ML estimates for possibly hypothetical materials (not calculations)

[ML-r2SCAN with HSE06's shift] a-Te-Ga (13 at.% Ga, balance Te) (remark: a learned potential made the glass; this method failed a lab check): predicted Tauc gap = 0.6 eV
[ML-r2SCAN+U] Ni₆SiO₈ (Fm-3m, no. 225): modulus of elasticity in shear = 106 GPa
[ML-DFT-r2SCAN] WB₂O₆ (C2, no. 5): average electron effective mass = 2.2 m₀
[ML-DFT-HSE06] CuPt₂GaO₆ (C2/m, no. 12): electronic dielectric constant = 5.6
[ML-r2SCAN with HSE06's shift] a-Se-As-Ag (35 at.% As and 13 at.% Ag, balance Se) (remark: a learned potential made the glass; this method failed a lab check): predicted Tauc gap = 1.1 eV
[ML-r2SCAN with HSE06 band edges] ZrO₂ (zirconium dioxide) (Pca2₁, no. 29), V_Zr (remark: further charges may be stable): charge-state transition level (0/−) referenced to the VBM = 1.5 eV
[ML-DFT-r2SCAN] Cu₅Ni₁₂As₈Pd₁₅ (I4/mmm, no. 139): bare plasma frequency ωpl = 3.4 eV
[ML-DFT-r2SCAN] monoclinic zirconium molybdate (C2/c, no. 15), at 300 K: κ_lat without phonon-isotope scattering = 2.9 W m⁻¹ K⁻¹